ML-r2SCAN predicts that Sr2CaPdPtAu2 (P3m1) has a ΔE_f of -0.78 eV per atom.

ML-r2SCAN predicts that Ga8Tl7Bi2SiAs14 (Cm) has a ΔE_f of -0.19 eV per atom.

ML-r2SCAN+rVV10 gives Cd3SnAs2S2 (I4/m) a ΔE_f of -0.40 eV per atom.

ML-r2SCAN gives LaYCo2C2 (P42/mcm) a ΔE_f of -0.25 eV per atom.

ML-r2SCAN+U+rVV10 gives Sr3Fe2O5I2 (I4/mmm) a ΔE_f of -2.34 eV per atom.

ML-r2SCAN predicts that AlIn11Te3Rh9 (P6/mmm) has a ΔE_f of -0.45 eV per atom.

ML-r2SCAN+U predicts that BaV3(BO3)4 (P1) has a ΔE_f of -2.72 eV per atom.

ML-r2SCAN gives Sr3RhN3 (P63/m) a ΔE_f of -0.63 eV per atom.